B2S2Se (Cc) / ML-r²SCAN+rVV10 / mean κ_lat at 300 K with no phonon–isotope scattering (r2SCAN phonon BTE) 23 W m⁻¹ K⁻¹
C9H14O4S (Imm2) / ML-r²SCAN / mean κ_lat at 300 K with no phonon–isotope scattering (r2SCAN phonon BTE) 1.7 W m⁻¹ K⁻¹
Ni2MoWO8 (P6_3/mcm), at a temperature of 300 K / ML-r²SCAN / k_L (no isotope scattering) 5 W m⁻¹ K⁻¹
Lu2CuB4O10 (P2_1/c), at a temperature of 300 K / ML-r²SCAN / k_L (no isotope scattering) 8 W m⁻¹ K⁻¹